To the reader: each result here is what a machine-learned model estimates the named functional would give, not a calculation or measurement. Some random noise has been added.

This section concerns an interface holding 9.2 atoms/nm² of magnesium between TiN(001) and Ti-ended Ti3AlC2(0001) (remark: not checked against measurements), whose work of separation after relaxation in estimated r²SCAN is about 1.3 J/m^2.
The estimated r2SCAN+rVV10 result for the work of separation of the Ag(111)/rutile-type GeO2(101) stack with 3/4 ML of carbon between the layers (remark: this method failed a lab check: a work of adhesion's change between two substrates) is 0.8 J/m^2.
Entry for the Mn_Ge–Pd_i center in zinc-blende GeSi (F-43m, alloy in an ordered configuration): estimated HSE06 binding energy (positive if they attract) (between neutral defects) = 1.8 eV.
Turning to Auᵢ-Va_Mo in molybdenite (MoS₂) (P6₃/mmc), the estimated HSE06 binding energy of the complex (isolated defects minus complex) for neutral pair from neutral constituents amounts to about 2.7 eV.
In estimated HSE06, the binding energy (positive if they attract) (between neutral defects) associated with the Pd$_{\mathrm{i}}$–Cu$_{\mathrm{Mo}}$ center in 2H-MoS$_{2}$ is 2.08 eV.
The best-site segregation energy (interface minus semiconductor interior) that estimated r²SCAN assigns to a single tellurium atom replacing Si at the EuSi2/SiGe(100) interface (remark: an idealized interface) is -1.32 eV.
